Rough figures, taken from calculations and perturbed at random

approximate HSE06 run on wurtzite GaN [P63mc], Li on Ga's site next to Sn on Ga's site finished: binding energy E_b for (Li_Ga–Sn_Ga)¹⁻ formed from Li_Ga²⁻ + Sn_Ga¹⁺ (positive if bound) = 1.29 eV
approximate HSE06 run on diamond cubic elemental silicon, pair made of Se on a lattice site and N on a lattice site (SeSi–NSi) finished: binding energy E_b for (N_Si–Se_Si)¹⁺ formed from N_Si⁰ + Se_Si¹⁺ (positive if bound) = 2.71 eV
approximate HSE06 run on cubic indium monophosphide [F-43m], pair made of Be substituting for In and Be substituting for In (BeIn–BeIn) finished: binding energy E_b for Fermi level in the middle of the gap (positive if bound) = -0.41 eV
approximate HSE06 run on wurtzite aluminium nitride, pair made of the N vacancy and Si substituting for Al (VN–SiAl) finished: binding energy E_b for (Si_Al–V_N)²⁺ formed from Si_Al¹⁺ + V_N¹⁺ (positive if bound) = -1.16 eV
approximate HSE06 run on 4H-carborundum, pair made of F at an interstitial site and As substituting for Si (F_i–As_Si) finished: binding energy E_b for neutral pair from neutral constituents (positive if bound) = 3.4 eV
approximate HSE06 run on α-aluminum(III) oxide [R-3c], pair made of Cl substituting for O and Ca substituting for Al (ClO–CaAl) finished: binding energy E_b for Fermi level in the middle of the gap (positive if bound) = 1.41 eV
approximate HSE06 run on hexagonal La2O3 [P-3m1], Al on La's site next to Si on La's site finished: binding energy E_b for Fermi level at the host's own trapped hole's level (positive if bound) = 0 eV
approximate HSE06 run on monoclinic indium gallium zinc oxide [P2/m], pair made of Si substituting for Ga and Li substituting for Zn (SiGa–LiZn), compositionally ordered alloy finished: binding energy E_b for neutral pair from neutral constituents (positive if bound) = 2.77 eV
approximate HSE06 run on zinc-blende CdTe [F-43m], As on Te's site next to Ga on Cd's site finished: binding energy E_b for Fermi level in the middle of the gap (positive if bound) = 0.35 eV
approximate HSE06 run on bixbyite diindium trioxide [Ia-3], pair made of Zr substituting for In and W substituting for In (ZrIn–WIn) finished: binding energy E_b for Fermi level at the host's own trapped hole's level (positive if bound) = -0.8 eV
approximate HSE06 run on m-hafnium(IV) oxide, pair made of interstitial O and Si substituting for Hf (O_i–Si_Hf) finished: binding energy E_b for (Si_Hf–O_i)¹⁺ formed from Si_Hf⁰ + O_i¹⁺ (positive if bound) = 1.29 eV
approximate HSE06 run on zinc-blende GaAs [F-43m], O on As's site next to a vacancy of As (remark: O_As–v_As(-2) can rearrange into a lower defect; the host may rearrange around O_As–v_As(-2); O_As–v_As can rearrange into a lower defect; the host may rearrange around O_As(-1); v_As can rearrange into a lower defect) finished: binding energy E_b for (O_As–V_As)²⁻ formed from O_As¹⁻ + V_As¹⁻ (positive if bound) = 0.78 eV
approximate HSE06 run on c-boron monoarsenide, pair made of H at an interstitial site and an As-on-B antisite (H_i–As_B) finished: binding energy E_b for (As_B–H_i)¹⁻ formed from As_B⁰ + H_i¹⁻ (positive if bound) = 0.77 eV
approximate HSE06 run on wurtzite ZnO [P63mc], F on O's site next to Sn on Zn's site finished: binding energy E_b for (F_O–Sn_Zn)¹⁺ formed from F_O¹⁺ + Sn_Zn¹⁺ + e⁻ (positive if bound) = 0.8 eV
approximate HSE06 run on MgO [Fm-3m], Al on Mg's site next to Na on Mg's site finished: binding energy E_b for (Al_Mg–Na_Mg)⁰ formed from Al_Mg¹⁺ + Na_Mg¹⁻ (positive if bound) = 0.41 eV
approximate HSE06 run on HfSiO4 [I41/amd], interstitial H next to interstitial H finished: binding energy E_b for neutral pair from neutral constituents (positive if bound) = 4.26 eV
approximate HSE06 run on β-gallium sesquioxide [C2/m], pair made of the O vacancy and Ge substituting for Ga (VO–GeGa) (remark: Ge_Ga–v_O(+3) has rearranged away from the named sites) finished: binding energy E_b for (Ge_Ga–V_O)³⁺ formed from Ge_Ga¹⁺ + V_O²⁺ (positive if bound) = -0.63 eV
approximate HSE06 run on monoclinic ordered Hf0.5Zr0.5O2 [Pc], pair made of Ta substituting for Hf and Al substituting for Zr (TaHf–AlZr), compositionally ordered alloy finished: binding energy E_b for neutral pair from neutral constituents (positive if bound) = 3.67 eV
approximate HSE06 run on monoclinic zirconium(IV) oxide, pair made of Hf substituting for Zr and Ca substituting for Zr (HfZr–CaZr) finished: binding energy E_b for Fermi level at the conduction band minimum (positive if bound) = 0.06 eV
approximate HSE06 run on low quartz (silicon(IV) oxide), pair made of Hf substituting for Si and C substituting for O (HfSi–CO) (remark: C_O–Hf_Si(+4) can rearrange into a lower defect; C_O–Hf_Si(+4) has rearranged away from the named sites; C_O–Hf_Si(+4) may not be converged; the host may rearrange around C_O–Hf_Si(+4)) finished: binding energy E_b for Fermi level at the valence band maximum (positive if bound) = 2.52 eV
approximate HSE06 run on 2H-MoS2 [P63/mmc], Ti on Mo's site next to interstitial H finished: binding energy E_b for Fermi level at the valence band maximum (positive if bound) = 0.47 eV
approximate HSE06 run on zinc-blende GaP [F-43m], S on P's site next to S on P's site (remark: the host may rearrange around S_P–S_P(0)) finished: binding energy E_b for neutral pair from neutral constituents (positive if bound) = 0.74 eV
approximate HSE06 run on cubic scandium sesquioxide, pair made of Si substituting for Sc and N substituting for O (SiSc–NO) finished: binding energy E_b for (N_O–Si_Sc)⁴⁺ formed from N_O³⁺ + Si_Sc¹⁺ (positive if bound) = 0.7 eV
approximate HSE06 run on rutile GeO2 [P42/mnm], As on Ge's site next to As on Ge's site finished: binding energy E_b for Fermi level at the conduction band minimum (positive if bound) = 0.22 eV